Approximate values from a learned model for materials that may not exist.

We ran ML-DFT (r2SCAN) on the TaS2/InGaP2(001) contact and found that its energy per unit interface area is 0.33 J/m2.
When the PdZn/CdSe(0001) contact is calculated with ML-DFT (r2SCAN), the energy per unit interface area is 0.84 J/m2.
When the Ni3B/GaAs(001) contact is calculated with ML-DFT (r2SCAN), the energy per unit interface area is 1.18 J/m2.
When the TaSn2/Ge(001) contact is calculated with ML-DFT (r2SCAN), the energy per unit interface area is 0.87 J/m2.